# Learned estimates of DFT results for materials that may not exist

| formula | symmetry | case | theory | remark | E(1+/0) - E<sub>VBM</sub> [eV] |
|---|---|---|---|---|---|
| Ra(SCN)<sub>2</sub> | #15 | N self-interstitial | ML-HSE06 | further charges may be stable | 1.30 |
| AgCd<sub>2</sub>InSe<sub>4</sub> | #121 | Mn incorporated on the In sublattice | ML-HSE06 | further charges may be stable | 0.01 |
| ScVO<sub>2</sub>(SeO<sub>3</sub>)<sub>2</sub> | #14 | interstitial H | ML-HSE06 | further charges may be stable | 1.70 |
| CsAsSe<sub>2</sub> | #61 | Br incorporated on the Se sublattice | ML-HSE06 | further charges may be stable | 0.88 |
| Zn3BeTe4 | I-42m | interstitial Zn | ML-DD-RSH-CAM | further charges may be stable | 1.60 |
| MgSc2Te4 | C2/m | Te on Sc's site | ML-r2SCAN+rVV10 with HSE06 band edges | further charges may be stable | 0.43 |
| InGaO<sub>3</sub> | #194 | F incorporated on the O sublattice | ML-HSE06 | further charges may be stable | 3.30 |
| copper zinc silicon sulfide | #7 | P incorporated on the Si sublattice | ML-HSE06 | further charges may be stable | 1.75 |
| LaAg<sub>2</sub>BiS<sub>4</sub> | #10 | Bi-on-Ag antisite | ML-r2SCAN+rVV10 with HSE06 band edges | further charges may be stable | 1.18 |
| magnesium metatitanate | #161 | Gd incorporated on the Mg sublattice | ML-r2SCAN with HSE06 band edges | further charges may be stable; 4f levels left out | 4.39 |
| YAl<sub>3</sub>N<sub>4</sub> | #8 | Pd incorporated on the Y sublattice | ML-HSE06 | further charges may be stable | 1.06 |
| Cu<sub>2</sub>MgSiTeSe<sub>3</sub> | #8 | P incorporated on the Si sublattice | ML-r2SCAN with HSE06 band edges | further charges may be stable | 0.93 |
| BaHf<sub>2</sub>O<sub>5</sub> | #12 | K incorporated on the Ba sublattice | ML-HSE06 | further charges may be stable | 0.47 |
| KU<sub>2</sub>S<sub>6</sub> | #155 | U vacancy defect | ML-HSE06 | further charges may be stable | 0.59 |
| Ca<sub>3</sub>In<sub>2</sub>P<sub>4</sub> | #58 | In-on-P antisite | ML-DD-RSH-CAM | further charges may be stable | 0.38 |
| Sr<sub>5</sub>Ta<sub>6</sub>O<sub>20</sub> | #2 | O-on-Sr antisite | ML-HSE06 | further charges may be stable | 1.29 |